# Values estimated by a neural network for materials that may not exist

Task: estimate the ML-r2SCAN with HSE06 band edges result for the V_Ca defect in Be2CaGe2O7 in Pmn21 (in the growth that favours it most) (remark: further charges may be stable).
Answer: formation energy with Fermi level in mid gap 2.34 eV

Task: estimate the ML model of the study of a defect (r2SCAN, against HSE06's band edges) result for Be on B's site in BP in P63mc (remark: further charges may be stable).
Answer: defect's formation energy in mid-gap, under the growth that favours it 0.53 eV

Task: estimate the ML model of the study of a defect (r2SCAN+rVV10, against HSE06's band edges) result for Nd on In's site in AgInTeS in Cc (remark: further charges may be stable).
Answer: defect's formation energy in mid-gap, under the growth that favours it 1.56 eV

Task: estimate the ML-r2SCAN with HSE06 band edges result for the Ca_La defect in TaMgLaSrO6 in Pc (in the growth that favours it most) (remark: further charges may be stable).
Answer: formation energy with Fermi level in mid gap -0.42 eV

Q: What does ML-r2SCAN with HSE06 band edges give for the Al_Sn defect in SnZn2SiP4 in I-4 (in the growth that favours it most) (remark: further charges may be stable)?
A: The formation energy with Fermi level in mid gap is -0.10 eV.

Task: estimate the ML model of the study of a defect (r2SCAN+rVV10, against HSE06's band edges) result for the O_i defect in SiS2 in P-3m1 (remark: further charges may be stable).
Answer: defect's formation energy in mid-gap, under the growth that favours it 2.18 eV

Task: estimate the ML model of the study of a defect (r2SCAN, against HSE06's band edges) result for the Pd_i defect in In7NpMg7SiSe16 in F-43m (remark: further charges may be stable).
Answer: defect's formation energy in mid-gap, under the growth that favours it 0.99 eV

Task: estimate the ML-r2SCAN with HSE06 band edges result for N on Sb's site in Zr2Pt2GaSb in I-42d (in the growth that favours it most) (remark: further charges may be stable).
Answer: formation energy with Fermi level in mid gap 5.48 eV

Task: estimate the ML-r2SCAN with HSE06 band edges result for F on O's site in SrAl4O7 in C2/c (in the growth that favours it most) (remark: further charges may be stable).
Answer: formation energy with Fermi level in mid gap -0.12 eV

Q: What does ML-r2SCAN+rVV10 with HSE06 band edges give for the Zn_Ag defect in Ag5CsTe3 in P42/mnm (in the growth that favours it most) (remark: further charges may be stable)?
A: The formation energy with Fermi level in mid gap is 0.52 eV.

Q: What does ML-r2SCAN+rVV10 with HSE06 band edges give for I on Te's site in YAgTe2 in P-421m (in the growth that favours it most) (remark: further charges may be stable)?
A: The formation energy with Fermi level in mid gap is 1.05 eV.

Task: estimate the ML-r2SCAN+rVV10 with HSE06 band edges result for the N_Se defect in Cd4TeSe3 in P-43m (in the growth that favours it most) (remark: further charges may be stable).
Answer: formation energy with Fermi level in mid gap 2.90 eV

Task: estimate the ML model of the study of a defect (r2SCAN, against HSE06's band edges) result for Te on I's site in Al16P8I13Br11 in P1 (remark: further charges may be stable).
Answer: defect's formation energy in mid-gap, under the growth that favours it 0.59 eV

Task: estimate the ML-r2SCAN with HSE06 band edges result for Ca vacancy in Ca2TaN3 in C2/c (in the growth that favours it most) (remark: further charges may be stable).
Answer: formation energy with Fermi level in mid gap 2.51 eV

Task: estimate the ML model of the study of a defect (r2SCAN+rVV10, against HSE06's band edges) result for the Cu_i defect in PdSiSe in Pca21 (remark: further charges may be stable).
Answer: defect's formation energy in mid-gap, under the growth that favours it 1.04 eV

Q: What does ML-r2SCAN+rVV10 with HSE06 band edges give for the Ti_Ga defect in Ga4P3As in I-42m (in the growth that favours it most) (remark: further charges may be stable)?
A: The formation energy with Fermi level in mid gap is 2.07 eV.